To the reader: each result here is what a machine-learned model estimates the named functional would give, not a calculation or measurement. Some random noise has been added.

According to surrogate HSE06 hybrid DFT, the binding energy of the complex (positive = bound) for neutral defects for the B_i–Ru_i pair in diamond cubic Si equals 2.24 eV.
For the TiRh3/SiGe (110) heterointerface hosting an interstitial Nb atom (remark: an idealized interface), surrogate r2SCAN meta-GGA gives the segregation energy per dopant atom as -1.79 eV.
Applied to a film of In (101) on Sr-terminated SrVO3 (001) with 1/2 ML of Cl at the interface (remark: this method has passed no lab check, and failed one on pairs that react), surrogate r2SCAN+rVV10 gives the interfacial work of separation (both surfaces relaxed, impurity retained by the one that binds it more strongly) as 0.69 J m-2.
Going by surrogate HSE06 hybrid DFT, the binding energy (positive if they attract) (between neutral defects) for the Pt_Ga–Ta_Ga complex in 3C-gallium phosphide should be about 0.9 eV.
